crystal	symmetry	system	theory	tensile surface stress averaged over directions [N/m]
Rb2LiPS4	Fddd	(0 1 0)-oriented surface	ML-r2SCAN	0.05
bismuth	Cmce	(1 0 0)-oriented surface	ML-r²SCAN+rVV10	0.31
PTe	P63/mmc	(10-11)-oriented surface	ML-r2SCAN	0.29
Ca8N7	C2/m	(110) surface	ML-r2SCAN	0.54
SrRh2O4	Fd-3m	(1 1 0)-oriented surface	ML-r2SCAN	1.06
Sr3MgO4	R-3c	(0001)-oriented surface	ML-r2SCAN	0.06
lanthanum arsenide	Fm-3m	(1 1 1)-oriented surface	ML-r²SCAN+rVV10	-0.53
ordered TiSnTe1.5S0.5	P4/mmm	(1 0 0)-oriented surface	ML-r²SCAN+rVV10	0.38
PrZr5Sc7Si2Ru2	P-6m2	(10-10)-oriented surface	ML-r2SCAN	1.14
BiZr2Ge2	I4/mmm	(1 0 1)-oriented surface	ML-r2SCAN	1.43
Sc3MoRh4	P4/mmm	(1 1 0)-oriented surface	ML-r2SCAN	2.17
Sb2S	P-3m1	(0001)-oriented surface	ML-r²SCAN+rVV10	0.28
Ba2CdWO6	Fm-3m	(1 0 0)-oriented surface	ML-r2SCAN	1.58
Rb4FeSi2O7	P-1	(0 1 -1)-oriented surface	ML-r2SCAN	0.27
NdAuAl	Pnma	(100) surface	ML-r2SCAN	0.88
Sc3ZnIn2	C2/m	(1 1 1)-oriented surface	ML-r2SCAN	1.09